{"formula": "Ba₂SiNbO₆", "sg": "I4/mmm", "xc": "ML-HSE06", "electronic permittivity": 4.59}
{"formula": "ScAs(110) (F4̄3m) covered by monoclinic ZrTe₃(001)", "xc": "ML-r²SCAN+rVV10", "remark": "this method failed a lab check", "work of separation [J/m²]": 0.47}